Learned estimates of DFT results for possibly hypothetical materials (not first-principles results).

According to ML-r²SCAN, GaTaLi₂ (P4mm, tetragonal) has a Drude plasma energy ħΩ_p of 4.34 eV.